Machine-learning estimates, not calculations

Ta(110) grown on Ca2V2O7(101) was studied in surrogate r²SCAN+rVV10 (remark: this method failed a lab check: work of separation), where its work of separation equals 1.57 J/m².
TmAu(110) grown on PdTe(10-10) was studied in surrogate r²SCAN+rVV10, where its work of separation equals 2.04 J/m².
V(110) grown on SrP(10-10) was studied in surrogate r²SCAN+rVV10 (remark: this method failed a lab check: work of separation), where its work of separation equals 2.58 J/m².
Ti3AlC2(0001) grown on Pd(111) was studied in surrogate r²SCAN+rVV10, where its work of separation equals 5.57 J/m².
Within surrogate r²SCAN+rVV10, Ni(100) grown on NiB(111) is found to have a work of separation of 4.58 J/m².
Within surrogate r²SCAN+rVV10, Hf2Ge(112) grown on La2GeI2(0001) (remark: this method failed a lab check: work of separation) is found to have a work of separation of 0.59 J/m².
Within surrogate r²SCAN+rVV10, LaGaO3(100) grown on cubic GaN(110) is found to have a work of separation of 2.45 J/m².
V3B2(100) grown on ZnAs(001) was studied in surrogate r²SCAN+rVV10 (remark: this method failed a lab check: work of separation), where its work of separation equals 2.81 J/m².
Within surrogate r²SCAN+rVV10, I41/amd Sn(110) on P63/mmc Ru(10-11) is found to have a work of separation of 3.24 J/m².
As2Te3(201) grown on TbN(100) was studied in surrogate r²SCAN+rVV10, where its work of separation equals 0.57 J/m².
NbSi2(10-10) grown on Nb2GaC(0001) was studied in surrogate r²SCAN+rVV10, where its work of separation equals 4.34 J/m².
Pnnm NiSb2(010) on I-42m Zr3GeO8(101) was studied in surrogate r²SCAN+rVV10 (remark: this method failed a lab check: work of separation), where its work of separation equals 0.72 J/m².
MnPt(110) grown on Cu3Au(110) was studied in surrogate r²SCAN+rVV10, where its work of separation equals 3.09 J/m².
Within surrogate r²SCAN+rVV10, Pt2Te3(0001) grown on W2B(211) is found to have a work of separation of 1.75 J/m².
PrPt2(110) grown on Ga2Se3(010) was studied in surrogate r²SCAN+rVV10 (remark: this method failed a lab check: work of separation), where its work of separation equals 1.77 J/m².
Within surrogate r²SCAN+rVV10, AlTi4N3(0001) grown on LaPd3(111) is found to have a work of separation of 3.78 J/m².